ML estimates for real and hypothetical materials

With ML-r2SCAN+rVV10, we obtain for Mg<sub>2</sub>InSbTe<sub>2</sub> (No. 186) a predicted electronic band gap of 1.32 eV.

Calculations on Rh<sub>2</sub>InGaO<sub>6</sub> (No. 14) with ML-DFT-r2SCAN yield a hole effective mass m<sub>h</sub>* of 3.7 mₑ.

Calculations on the (103) surface of Al2GeTe (I-42d) with an ML model of the study of adsorption in HSE06 (starting from r2SCAN's structures) yield a NH<sub>3</sub> adsorption energy (HSE06) of -1.16 eV.

Calculations on Cu<sub>4</sub>ScTe<sub>4</sub> (No. 121) with ML-DFT-r2SCAN yield a formation energy of -0.39 eV atom⁻¹.